Rough figures, taken from calculations and perturbed at random.

In approximate r2SCAN (Ansatz), the ΔE_seg per defect associated with a Σ5(210) Co GB with S_i at site 1 is about -1.84 eV.
The entry for Au in Mo at 750 K records the approximate r2SCAN GB segregation free energy as -1.34 eV.
For migration of the sulfur interstitial in orthorhombic YF3 (q=-2), we find the approximate r2SCAN migration energy in the (1 0 0) plane to be about 1.32 eV.
Here the interface segregation energy with respect to a bulk-like site in In0.5Al0.5As for As- or P-site Se at the In0.5Al0.5As-on-InP(001) interface (1.43×10¹⁴/cm²) is given by approximate r2SCAN as -0.06 eV.
Approximate r2SCAN puts the interface segregation energy with respect to a bulk-like site in AlAs for Al- or Ga-site Cd at the AlAs-on-GaAs(001) interface (1.56×10¹⁴/cm²) at about -0.05 eV.
We report the approximate HSE06 3D migration energy barrier Em for migration of the arsenic interstitial in rutile SnO2 (q=+3) (remark: r2SCAN's barrier changed by -0.36 eV from the smaller supercell to the larger, so it may not be converged in the cell's size) as about 1.9 eV.
Method: approximate r2SCAN; property: barrier to migration in the [0 1 0] direction; structure: migration of the Y_Ga–V_Ga pair in β-Ga2O3 (q=-3) (remark: r2SCAN's barrier changed by +0.34 eV from the smaller supercell to the larger, so it may not be converged in the cell's size; In r2SCAN a form with the empty site further from the guest, or the host further rearranged, lies up to 0.2 eV below the lowest compact form); value: 1.81 eV.
When tetragonal MgF2 (101) grown on tetragonal CdAs2 (110) is treated with approximate r2SCAN+rVV10 with HSE06 band edges, the band offset VBM(MgF2) − VBM(CdAs2) is -5.97 eV.
Our approximate HSE06 estimate of the (−1/−3) level's depth below the conduction band minimum for the vacancy–silicon complex (V_O–Si_Y) in cubic Y2O3 (Ia-3) is 0.99 eV.
The approximate r2SCAN number for the interfacial segregation energy (Si bulk reference) of H (interstitial) at the boundary between the Si0.5Ge0.5 layer and the underlying Si(110) (1.19×10¹⁴/cm²) (remark: the alloy is an ordered stand-in) is about 0.01 eV.
Entry for the magnesium–aluminum complex (Mg_Si–Al_Si) in β-Si3N4 (remark: the host may rearrange around Al_Si–Mg_Si(+1)): approximate HSE06 (+1/0) level relative to the valence band maximum = 0.3 eV.
The table lists the approximate HSE06 with spin–orbit coupling band offset CBM(Zn0.25Cd0.75Se0.6875Te0.3125) − CBM(Hg0.1875Zn0.8125Te) for Hg0.1875Zn0.8125Te/Zn0.25Cd0.75Se0.6875Te0.3125 on Hg0.1875Zn0.8125Te(001) as about -0.62 eV.
In this work, the E_bind (isolated defects minus complex) for (Mg_Si-H_i)′ from Mg_Si′′ + H_i^{•} for Mg on Si's site next to interstitial H in β-Si3N4 (P63/m) at the approximate PBE0 level is about 1.66 eV.
With exchange and correlation described by approximate HSE06 with spin–orbit coupling, the band offset CBM(Ge0.9375Sn0.0625) − CBM(Al0.125Ga0.875As) for Al0.125Ga0.875As/Ge0.9375Sn0.0625 on Al0.125Ga0.875As(110) (remark: this method failed a lab check: barrier for electrons) is about -0.13 eV.
We consider the gallium–carbon complex (Ga_i–C_O) in monoclinic Ga2O3, for which the approximate r2SCAN (+3/+1) level relative to the valence band maximum is about 0.91 eV.
For I41/a BaMoO4(001) on Fm-3m KI(100), approximate r2SCAN+rVV10 with HSE06 band edges gives the band offset VBM(BaMoO4) − VBM(KI) as about -1.51 eV.
The approximate dielectric-dependent hybrid with spin–orbit coupling data give the band offset CBM(β-Al1.5In0.5O3) − CBM(β-Ga2O3) for β-Ga2O3/β-Al1.5In0.5O3 on β-Al1.5In0.5O3(001) as about 0.89 eV.
